Machine-learning estimates, not calculations

Compound  Method  Remark  Result
TiB(001) on ZrAl3(001)  surrogate r²SCAN+rVV10  -  separation work 3.5 J m-2
WC(10-11) on NbIr3(110)  surrogate r²SCAN+rVV10  -  separation work 5.6 J m-2
Ni(001) on Mo2C(111)  surrogate r²SCAN+rVV10  this method has passed no lab check, and failed one on pairs that react  ideal work of separation (W_sep) 3.9 J m-2
I4/mmm Sr2TiO4(001) on I4/mmm Cs2HgO2(001)  surrogate r²SCAN+rVV10  -  separation work 0.3 J m-2
P6/mmm AlB2(0001) on Im-3m K(110)  surrogate r²SCAN+rVV10  -  separation work 1.3 J m-2
YGe(001) on Sb2Te3(0001)  surrogate r²SCAN+rVV10  this method failed a lab check: work of separation  separation work 0.9 J m-2
LaZn5(0001) on ZrRu(111)  surrogate r²SCAN+rVV10  -  separation work 3.7 J m-2
Be(0001) on ScPd3(110)  surrogate r²SCAN+rVV10  -  separation work 3.8 J m-2
Ni3P(100) on V3B4(001)  surrogate r²SCAN+rVV10  -  separation work 5.1 J m-2
Ag2F(10-10) on Ag2BaS2(10-11)  surrogate r²SCAN+rVV10  this method failed a lab check: work of separation  separation work 1 J m-2
P4/mmm FePt(101) on Pnma Sr2Ge(100)  surrogate r²SCAN+rVV10  this method failed a lab check: work of separation  separation work 1.3 J m-2
Ti4O5(001) on Na(100)  surrogate r²SCAN+rVV10  -  separation work 0.6 J m-2